Approximate values from a learned model for real and hypothetical materials (not simulated directly)

With ML-r2SCAN+U, we obtain for monoclinic LiAcO$_{2}$ [C2/c, no. 15] a density of 7.34 g/cm³.
With ML-LDA, we obtain for hexagonal CaAl$_{5}$ [P6/mmm, no. 191] a density of 2.63 g/cm³.
Calculations on Ir2Zn3In5 [P21] with ML-r2SCAN yield a density of 10.0 g/cm³.
With ML-r2SCAN, we obtain for hexagonal Sc$_{3}$AuGa$_{5}$ [P$\bar{6}$2m, no. 189] a density of 7.10 g/cm³.
With ML-r2SCAN, we obtain for tetragonal Zr$_{2}$ZnMo$_{3}$RuRh$_{3}$ [P4$_{2}$/mmc, no. 131] a density of 10.0 g/cm³.
Calculations on monoclinic Y$_{2}$Ti$_{4}$Si$_{2}$O$_{15}$ [Cc, no. 9] with ML-r2SCANh yield a density of 4.25 g/cm³.
With ML-r2SCAN+D4, we obtain for tetragonal PaAsSe [P4/nmm, no. 129] a density of 9.7 g/cm³.
With ML-HSE06, we obtain for LiInGe2Sb4 [I-4] a density of 5.06 g/cm³.